These calculated values have been blurred a little, so none is exact.

System: P at the Si position complexed with F at the O position in disilicon dinitride oxide (Cmc2₁); functional: approximate PBE0; transition level above valence band (+1/0): about 3.10 eV.
Within the approximate HSE06 hybrid DFT approximation, the transition level above valence band (0/-1) for vanadium at the Si position complexed with F at the C position in 4H-carborundum takes the value 1.86 eV.
We report the approximate r2SCAN meta-GGA transition level above valence band (+2/0) for La at the Hf position complexed with C at the O position in baddeleyite-type hafnium(IV) oxide as 2.33 eV.
Question: For Ca at the Al position complexed with C at the O position in α-aluminum(III) oxide (R3̄c) (remark: C_O–Ca_Al(-3) has rearranged away from the named sites), what is the transition level above valence band (-2/-3) in approximate r2SCAN meta-GGA? Answer: 4.8 eV.
The transition level above valence band (+1/0) that approximate HSE06 hybrid DFT assigns to Si at the B position complexed with Si at the B position in hexagonal boron nitride is 2.77 eV.
